Surrogate-model predictions

oP₁₀-CrB₄(001) on a hexagonal Co(101̄0) substrate by ML-r2SCAN+rVV10 → work of separation 4.4 J/m²
B2 YAg(111) on a monoclinic HgCdO₂(111̄) substrate by ML-r2SCAN+rVV10 (remark: this method failed a lab check: work of separation) → work of separation 3.2 J/m²
Al₃Sc(111) deposited on LaGaO₃(010) by ML-r2SCAN+rVV10 (remark: this method failed a lab check: a work of adhesion's change between two substrates) → work of separation 2.6 J/m²
C2/m TaSb2(10-1) on Pnnm FeSe2(010) by ML-r2SCAN+rVV10 (remark: this method failed a lab check: work of separation) → work of separation 1.7 J/m²
hcp Tl(0001) on a B₂₇-TiB(101) substrate by ML-r2SCAN+rVV10 → work of separation 2.2 J/m²
trigonal SrMg₂Sb₂(0001) on an orthorhombic Si₂N₂O(100) substrate by ML-r2SCAN+rVV10 → work of separation 1.7 J/m²
orthorhombic Ag₃Sn(001) on a trigonal Sm₂O₂Se(011̄1) substrate by ML-r2SCAN+rVV10 (remark: this method failed a lab check: work of separation) → work of separation 0.7 J/m²
fcc Cu(100) on a cubic SrZrO₃(100) substrate by ML-r2SCAN+rVV10 (remark: this method failed a lab check: work of separation) → work of separation 1.4 J/m²